crystal; symmetry; case; theory; remark; result
VS2/ML h-BN contact; -; -; ML-r2SCAN+rVV10; -; unrelaxed separation energy per unit area 0.30 J/m2
Lu6H6N2O3; P321, #150; -; ML-r2SCAN+rVV10; -; hole effective mass m_h* 1.47 m₀
amorphous Si10S49Sb41; -; -; ML-r2SCAN+D3; a learned potential made the glass; energy of formation (E_form) -0.26 eV per atom
Ag2Cr2SnS6; C2/m, #12; -; ML-r²SCAN; -; high-frequency dielectric constant ε_∞ (r2SCAN) 7.10
BaTaF7; P21/m, #11; -; ML-r²SCAN; -; static dielectric constant κ 9.4
monolayer SnO on Cu(100); -; -; ML-r2SCAN+rVV10; -; unrelaxed separation energy per unit area 1.24 J/m2
AlF3(11−20) with a Cd(0001) overlayer; -; -; ML-r2SCAN+rVV10; this method failed a lab check; ideal work of separation 0.22 J/m2
Na3Li(C2O4)2; P1, #1; -; ML-r2SCAN+rVV10; -; mean κ_lat at room temperature with no phonon–isotope scattering (r2SCAN phonon BTE) 1.27 W/m-K
interface of GaP with InxAl1−xAs (x = 0.8125) (substrate: InAs0.625Sb0.375(001)); -; -; ML-HSE06+SOC; this method failed a lab check; barrier height for holes going from GaP to In0.8125Al0.1875As 0.23 eV
I4/m Ti5Te4(100)/R-3 BaSnF6(11-20); -; -; ML-r2SCAN+rVV10 with HSE06 band edges; this method failed a lab check; Schottky barrier Φ_n 0.67 eV
In0.9375Ga0.0625As/In0.1875Al0.5625Ga0.25As0.4375Sb0.5625 on In0.625Al0.375As(001); -; -; ML-HSE06+SOC; this method failed a lab check; barrier height for electrons going from In0.9375Ga0.0625As to In0.1875Al0.5625Ga0.25As0.4375Sb0.5625 1.13 eV
interface of GaAs with In0.5Ga0.5As0.875P0.125 (substrate: In0.875Ga0.125P(001)); -; -; ML-HSE06+SOC; this method failed a lab check; barrier height for holes going from GaAs to In0.5Ga0.5As0.875P0.125 0.15 eV
Im-3m Na(110)/Pm-3m KMgH3(100); -; -; ML-r2SCAN+rVV10 with HSE06 band edges; this method failed a lab check; Schottky barrier Φ_n 0.97 eV
Cu5Cr7O16; C2221; -; ML-r2SCAN+U; -; predicted band gap 0.27 eV
Hf2(CN2)N2; P-3m1, #164; Nb-on-Hf substitution; ML-HSE06; further charges may be stable; (1−/0) charge transition level above the VBM 3.06 eV
H6InN3; C2/m, #12; -; ML-r²SCAN; -; B_0 17.4 GPa
amorphous aluminum magnesium silicon oxide (Mg/(Al+Mg+Si) = 0.25, Si/(Al+Mg+Si) = 0.14); -; -; ML-r2SCAN+rVV10; a learned potential made the glass; mass density (ρ) 2.97 g/cm^3
amorphous ZnO-doped HfO2 (10 mol% ZnO); -; -; ML-r2SCAN with HSE06's shift; "a learned potential made the glass; this method failed a lab check"; predicted optical band gap (Tauc) 5.37 eV
Sc6C3Se; P21/m, #11; -; ML-r²SCAN; -; predicted band gap 0.00 eV
amorphous S-As (22 at.% As, balance S); -; -; ML-r2SCAN+D3; a learned potential made the glass; energy of formation (E_form) 0.01 eV per atom
Mg3V2Ag6Mo3O14(100) slab; P-1, #2; from the bulk band edges; ML-r2SCAN+U; -; valence band maximum below the vacuum level 4.42 eV
Cs3SnHgF7; Pnma, #62; -; ML-r²SCAN; -; formation energy per atom -2.57 eV per atom
AgNbS3; C2/m, #12; -; ML-r²SCAN; -; static dielectric constant κ 24.0
ordered SnSe1.5S0.5(001) slab; Pm, #6; from the bulk band edges; ML-r2SCAN+rVV10; -; valence band maximum below the vacuum level 6.32 eV